Surrogate-model predictions

compound; theory; remark; work of separation [J/m^2]
C49 ZrSi2(021) on top of orthorhombic Sr2Ge(100); ML-estimated r2SCAN+rVV10; this method failed a lab check: work of separation; 1.1
cubic V3Si(110) on top of orthorhombic ThSe2(100); ML-estimated r2SCAN+rVV10; this method failed a lab check: work of separation; 2.22
Pnma PdSi(011) on P6/mmm NbAu2(10-10); ML-estimated r2SCAN+rVV10; -; 3.48
rhombohedral RbPrSe2(10-14) on top of orthorhombic PbCl2(100); ML-estimated r2SCAN+rVV10; -; 0.57